Values estimated by a neural network for known or invented materials (not simulated directly):

We ran ML-r2SCAN meta-GGA on NdCd$_{2}$ [P6/mmm, no. 191] and found that its energy width ΔE of the hyperbolic window is 0.000 eV. When La$_{2}$Ag$_{4}$Nb$_{3}$Al [P$\bar{4}$m2, no. 115] is calculated with ML-r2SCAN meta-GGA, the Pugh's ratio B/G is 4.18.